Surrogate-model predictions

We ran surrogate HSE06 on the Sn_Zn-Ta_Zn complex in zinc-blende ZnSe (space group F-43m) (remark: shallow levels aren't counted) and found that its transition level above valence band (+3/+1) is 1.21 eV. When Sn on Si's site next to interstitial vanadium (V, which isn't a vacancy) in alpha-quartz SiO2 (space group P3221) is calculated with surrogate HSE06 hybrid DFT (remark: shallow levels aren't counted), the (+/0) level relative to the valence band maximum is 4.6 eV. When one Al atom in place of a host C atom and a single Sc atom replacing Si on neighbouring sites in 4H-SiC is calculated with surrogate HSE06 (remark: shallow levels aren't counted), the thermodynamic charge transition level (0/-1) from the valence band is 1.6 eV. When Mo on Hf's site next to Ti on Hf's site in monoclinic HfO2 is calculated with surrogate HSE06 (remark: shallow levels aren't counted), the -2/-3 level, VBM-referenced is 5.52 eV. When one Be atom in an interstitial position directly beside one S atom in place of a host O atom in Hf0.5Zr0.5O2 in hafnia's polar orthorhombic form, with Hf and Zr in alternate (001) planes is calculated with estimated HSE06 (remark: shallow levels aren't counted), the (+6/+4) level measured from the valence band maximum is 1.26 eV. When one Mn atom in place of a host Ga atom and Fe at a site normally held by Ga side by side in zinc-blende GaAs is calculated with estimated HSE06 (remark: shallow levels aren't counted), the position of the 0/-1 level above the VBM is 0.3 eV. When the first-neighbour pair formed by O occupying one N site and a single Br atom replacing N in wurtzite GaN is calculated with surrogate HSE06 (remark: shallow levels aren't counted), the position of the +3/+1 level above the VBM is 2.41 eV. When the C_Si-C_Si complex in β-Si3N4 is calculated with ML-estimated HSE06 (remark: shallow levels aren't counted), the E(0/-1) − E_VBM is 3.65 eV. We ran ML-estimated HSE06 on I on O's site next to Li on Zr's site in monoclinic ZrO2 (remark: shallow levels aren't counted) and found that its +2/0 thermodynamic level (from VBM) is 1.11 eV. When Ca substituting for Al with Fe on the Al sublattice as its nearest neighbour in α-Al2O3 is calculated with ML-HSE06 (remark: shallow levels aren't counted), the (-1/-2) level measured from the valence band maximum is 4.8 eV. We ran ML-estimated HSE06 on the V_Zn-C_i complex in wurtzite ZnO (space group P63mc) (remark: shallow levels aren't counted) and found that its transition level for +1/0 relative to the VBM is 0.89 eV. We ran surrogate HSE06 on the Be_In-C_O complex in bixbyite In2O3 (space group Ia-3) (remark: shallow levels aren't counted) and found that its +5/+3 level, VBM-referenced is 1.94 eV. When the F_O-Si_O complex in β-Ga2O3 is calculated with ML-HSE06 (remark: shallow levels aren't counted), the transition level above valence band (+1/-1) is 3.14 eV. When Si on the Te sublattice as a nearest neighbour of substitutional Ga on the Zn site in ZnTe (space group F-43m) is calculated with surrogate HSE06 (remark: shallow levels aren't counted), the transition level above valence band (+1/-1) is 0.31 eV. We ran surrogate HSE06 on Pd substituting for C next to interstitial Na in diamond (remark: shallow levels aren't counted) and found that its transition level above valence band (0/-1) is 3.2 eV. We ran surrogate HSE06 on a vacancy of F next to interstitial Li in CaF2 (space group Fm-3m) (remark: shallow levels aren't counted) and found that its +1/0 level relative to the VBM is 7.2 eV. When a nearest-neighbor pair of substitutional Ti on the Hf sublattice and a Sb_Hf substitution in HfSiO4 (space group I41/amd) is calculated with ML-predicted HSE06 (remark: shallow levels aren't counted), the ε(+1/0) referenced to the valence band edge is 3.4 eV. When a nearest-neighbor pair of a manganese interstitial and nitrogen on the phosphorus site in zinc-blende GaP is calculated with surrogate HSE06 (remark: shallow levels aren't counted), the thermodynamic +2/+1 level above the valence band is 0.34 eV. We ran surrogate HSE06 on a complex of Na on the Zn sublattice and Sc occupying one In site at nearest-neighbour separation in crystalline InGaZnO4, with Ga and Zn ordered in rows (remark: shallow levels aren't counted) and found that its 0/-1 thermodynamic level (from VBM) is 0.47 eV. We ran estimated HSE06 on Fe on Be's site next to Ga on Be's site in wurtzite BeO (remark: shallow levels aren't counted) and found that its location of ε(-2/-3) above the valence band edge is 8.72 eV. We ran ML-HSE06 on C on O's site next to Zr on Sn's site in rutile SnO2 (remark: shallow levels aren't counted) and found that its transition level for +4/+2 relative to the VBM is 1.56 eV.